# Predictions of a model fitted to DFT for real and hypothetical materials (not first-principles results)

* monolayer MoSi2N4 on Pt3Sn(111): ML-r2SCAN+rVV10 rigid work of separation 0.5 J/m^2
* CdSTe (Te content 25%)/ZnTe interface, pseudomorphic on In0.375Al0.625Sb(001): ML-HSE06 with spin–orbit coupling (remark: this method failed a lab check) valence band offset of CdS0.75Te0.25 with respect to ZnTe -0.6 eV